Values estimated by a neural network for materials that may not exist

ML-r2SCAN+rVV10 run on Cs2LiCuCl4 (space group P21) finished: estimated band gap E_g = 3.08 eV
ML-r2SCAN run on Fe3Al3CaSr2Ba6 (space group I4/mmm) finished: estimated band gap E_g = 0.00 eV
ML-r2SCAN run on Pt5SrGe (space group P4/mmm) finished: estimated band gap E_g = 0.00 eV
ML-r2SCAN run on Rh3Ir10Mn (space group P4/mmm) finished: estimated band gap E_g = 0.00 eV